crystal, space group, case, theory, remark, result
orthorhombic Cs3Ag, Cmcm, -, ML-r2SCAN, -, B0 8.0 GPa
Sc-doped Pt at 600 K, -, -, ML-r2SCAN, -, Gibbs energy of GB segregation -0.15 eV
arsenopyrite (FeAsS), -, -, ML-r2SCAN+rVV10, -, εs 29.5
rhombohedral Cr2Te3, R-3, -, ML-r2SCAN+rVV10, -, Drude plasma frequency 1.02 eV
tetragonal ZrTiAl (001) surface, I4/mmm, -, ML-r2SCAN, -, electron work function 3.45 eV
"a-Si-La-Sc-O-N (cation ratio Si:La:Sc = 58:34:8, N/(N+O) = 0.12)", -, -, ML-r2SCAN, a learned potential made the glass, energy of formation per atom -3.05 eV per atom
Ba0.5Sr0.5TiO3/KTa0.25Nb0.75O3 heterojunction on a (001) K0.5Ag0.5SbO3 substrate, -, -, an ML model of a dielectric-dependent hybrid + spin-orbit coupling, this method failed a lab check, CBO (KTa0.25Nb0.75O3 relative to Ba0.5Sr0.5TiO3) -0.51 eV
K3AgSi4, Pnma, -, ML-r2SCAN, -, average electron effective mass 0.71 mₑ
rhombohedral CuAlO2, R-3m, interstitial H atom (H_i), ML-r2SCAN with HSE06 band edges, further charges may be stable, (+/0) thermodynamic transition level above the valence band edge 1.01 eV
HfNi2Si2/InP (100) interface, -, -, ML-r2SCAN, -, interface energy 0.72 J/m²
monoclinic Hg3NF3, P21/m, -, ML-r2SCAN, -, εs 12.8
cubic Co2MnSi (211)/trigonal Mg3Sb2 (0001), -, -, ML-r2SCAN+rVV10 with HSE06 band edges, this method failed a lab check, n-SBH -0.07 eV
tetragonal Li17B5O16, P-421c, -, ML-r2SCAN, -, rigidity modulus 53 GPa
tetragonal Pd4Se (001) with an orthorhombic WTe2 (001) overlayer, -, -, ML-r2SCAN+rVV10, this method failed a lab check, work of separation per unit area 1.60 J/m²
tetragonal PrOI (001) with an anti-ThCr2Si2-type Gd2BiO2 (001) overlayer, -, -, ML-r2SCAN+rVV10, this method failed a lab check, work of separation per unit area 0.60 J/m²
Sc3WN5, P21/m, -, ML-r2SCAN, -, εs 26.1
Au2SiTe4, R-3m, -, ML-HSE06, -, estimated energy gap 0.00 eV
monoclinic Ba3CoGa, P21/m, -, ML-r2SCAN, -, Drude plasma frequency 1.38 eV
hexagonal Y3ScSi3, P63/mcm, -, ML-r2SCAN, -, estimated energy gap 0.00 eV
a-ZrAlSiHfOx (Zr:Al:Si:Hf = 41:25:22:12), -, -, ML-r2SCAN+rVV10, a learned potential made the glass, ΔE_form -3.40 eV per atom
Tl2CdSnO4, I-42m, -, ML-r2SCAN and r2SCAN+rVV10, -, εs 24.8
"Im-3m Li(110) on Fm-3m TiN(100), fit 2", -, -, ML-r2SCAN+rVV10, this method failed a lab check, work of separation per unit area 1.37 J/m²
R-3m Y2C(0001) on Pm-3m LaSn3(110), -, -, ML-r2SCAN+rVV10, this method failed a lab check, work of separation per unit area 2.16 J/m²
trigonal Ca24Co5CrO36, P-3, -, ML-r2SCAN+U, -, formation energy -2.74 eV per atom
triclinic KCr22S36, P-1, -, ML-r2SCAN, -, Drude plasma frequency 0.55 eV
rhombohedral Bi2Te3 (02-21) surface, R-3m, -, ML-r2SCAN+rVV10, -, ionization potential (IP) 5.19 eV
monoclinic Fe2MoO6, C2/c, -, ML-r2SCAN+U, -, average electron effective mass 6.5 mₑ
In0.1875Al0.3125Ga0.5Sb/Al0.8125Ga0.1875As0.5625P0.4375 heterojunction on a (001) In0.25Al0.75P substrate, -, -, ML-HSE06 + spin-orbit coupling, this method failed a lab check, VBO (In0.1875Al0.3125Ga0.5Sb relative to Al0.8125Ga0.1875As0.5625P0.4375) 1.79 eV
"a-Ge–Sb–Se–S (33 at.% Ge, 25 at.% Sb, 22 at.% Se and 20 at.% S)", -, -, ML-r2SCAN+rVV10, a learned potential made the glass, E 30.2 GPa
orthorhombic Li2MgSnCl6, Cmme, -, ML-r2SCAN, -, B0 27.1 GPa
MgAu/AlGaAs2 (001) interface, -, -, ML-r2SCAN, -, interface energy 0.68 J/m²
B1 MgO (100)/orthorhombic FeSe2 (010) junction, -, -, ML-r2SCAN+rVV10 with HSE06 band edges, -, VBO (MgO relative to FeSe2) -0.91 eV